Calculated results with some random noise added

approximate HSE06 run on monoclinic ZrO2, Hf_Zr substitution paired with substitutional Sc on the Zr sublattice finished: energy of the +2/0 transition above the valence band top = -0.02 eV
approximate HSE06 run on α-Al2O3, hafnium atom occupying an aluminum site paired with yttrium on the aluminum site finished: 0/-1 level, VBM-referenced = 7.34 eV
approximate HSE06 run on silicon, nearest-neighbor pair of a C_i interstitial and a Pt atom occupying a Si site (remark: Pt_Si–C_i can rearrange into a lower defect; at or just beyond a band edge in HSE06) finished: E(-1/-2) − E_VBM = 1.25 eV
approximate HSE06 run on polar orthorhombic HfO2, O vacancy as a nearest neighbour of an empty O lattice site finished: ε(+1/0) above the valence band maximum = 3.64 eV
approximate HSE06 run on germanium, vacancy of Ge next to interstitial O finished: ε(-1/-2) above the valence band maximum = 0.25 eV
approximate HSE06 run on h-BN (space group P63/mmc), B on N's site next to Be on B's site finished: (0/-1) level measured from the valence band maximum = 2.57 eV
approximate HSE06 run on β-Ga2O3, Ga vacancy and Mg occupying one Ga site side by side (remark: Mg_Ga–v_Ga(-1) has rearranged away from the named sites; Mg_Ga–v_Ga can rearrange into a lower defect) finished: ε(-1/-2) referenced to the valence band edge = 1.46 eV
approximate HSE06 run on crystalline InGaZnO4, with Ga and Zn ordered in rows, V_In-H_i pair (remark: v_In–H_i(+2) can rearrange into a lower defect; the host may rearrange around v_In–H_i(+2); the host may rearrange around v_In–H_i(+1)) finished: location of ε(+2/+1) above the valence band edge = -0.21 eV
approximate HSE06 run on β-Si3N4, nearest-neighbor pair of P at a Si site and B on the Si site finished: location of ε(+1/0) above the valence band edge = 0.28 eV
approximate HSE06 run on quartz-type GeO2, H interstitial next to Y on the Ge sublattice (remark: the host may rearrange around Y_Ge–H_i(-2); at or just beyond a band edge in HSE06) finished: transition level above valence band (0/-2) = 5.09 eV
approximate HSE06 run on rhombohedral LaAlO3 (space group R-3c), single N atom replacing O and an empty La lattice site side by side finished: -3/-4 level, VBM-referenced = 2.77 eV
approximate HSE06 run on bixbyite Y2O3, one Si atom in place of a host Y atom paired with one Si atom in place of a host Y atom at nearest-neighbour distance finished: ε(+3/+2) above the valence band maximum = 0.98 eV
approximate HSE06 run on w-AlN, interstitial H beside a Ge_Al substitution finished: thermodynamic +2/0 level above the valence band = 2.58 eV
approximate HSE06 run on bulk 2H-WSe2, Ta_W-V_W complex (remark: at or just beyond a band edge in HSE06) finished: ε(+1/0) referenced to the valence band edge = -1.01 eV
approximate HSE06 run on zinc-blende InP, oxygen on the phosphorus site paired with a vacancy on the indium site (remark: O_P–v_In(+4) can rearrange into a lower defect; the host may rearrange around O_P–v_In(+4); O_P–v_In(+2) can rearrange into a lower defect; O_P–v_In can rearrange into a lower defect; the host may rearrange around O_P–v_In(+2); at or just beyond a band edge in HSE06) finished: transition level above valence band (+4/+2) = 0.26 eV
approximate HSE06 run on α-quartz SiO2, Sn_Si-Cu_i complex (remark: the host may rearrange around Sn_Si–Cu_i(-1)) finished: transition level above valence band (+1/-1) = 4.33 eV